Surrogate-model predictions

At the ML-r²SCAN+rVV10 level, orthorhombic K$_{2}$SO$_{4}$(100)/trigonal Ba$_{5}$Nb$_{4}$O$_{15}$(0001) shows a separation work of 0.81 J/m2.
According to ML-r²SCAN+rVV10, Fm-3m Cu(100) on Pna21 ZnSiN2(100) (remark: this method failed a lab check: work of separation) has a separation work of 2.12 J/m2.
According to ML-r²SCAN+rVV10, cubic RuAl(100)/cubic TaN(100) has a separation work of 6.27 J/m2.
According to ML-r²SCAN+rVV10, Cmcm ZrGe2(001) on C2/m NbSb2(20-1) has a separation work of 1.82 J/m2.
According to ML-r²SCAN+rVV10, orthorhombic YGe(010)/cubic PrMg(100) has a separation work of 1.79 J/m2.
At the ML-r²SCAN+rVV10 level, tetragonal Pd$_{4}$S(110)/tetragonal MoO$_{2}$(101) shows a separation work of 2.14 J/m2.
At the ML-r²SCAN+rVV10 level, cubic LaMg(111)/cubic SrZrO$_{3}$(100) (remark: this method failed a lab check: work of separation) shows a separation work of 1.54 J/m2.
According to ML-r²SCAN+rVV10, P63/mmc V2GaC(0001) on Cmcm NiB(010) has a separation work of 4.67 J/m2.
At the ML-r²SCAN+rVV10 level, cubic Co(111)/orthorhombic ZrSi$_{2}$(021) shows a separation work of 3.5 J/m2.
According to ML-r²SCAN+rVV10, P4/mmm CoPt(001) on I4/mmm SrGa4(112) has a separation work of 3.47 J/m2.
According to ML-r²SCAN+rVV10, I4/mcm Ta2Si(112) on F-43m InP(111)B (remark: this method failed a lab check: work of separation) has a separation work of 3.28 J/m2.
According to ML-r²SCAN+rVV10, rhombohedral Y$_{2}$C(10$\bar{1}$4)/monoclinic TaSb$_{2}$(20$\bar{1}$) has a separation work of 2.19 J/m2.
According to ML-r²SCAN+rVV10, hexagonal Pt$_{2}$B(0001)/monoclinic MoO$_{2}$(10$\bar{1}$) has a separation work of 1.2 J/m2.
According to ML-r²SCAN+rVV10, P-6m2 NbN(10-12) on Cmce KO(010) (remark: this method failed a lab check: work of separation) has a separation work of 3.62 J/m2.
At the ML-r²SCAN+rVV10 level, Ti(0001)/α-MoB-type MoB(112) (remark: this method has passed no lab check, and failed one on pairs that react) shows an ideal work of separation (W$_{sep}$) of 5.15 J/m2.
At the ML-r²SCAN+rVV10 level, Pm-3m ZrRu(110) on P63/mmc La(0001) shows a separation work of 2.82 J/m2.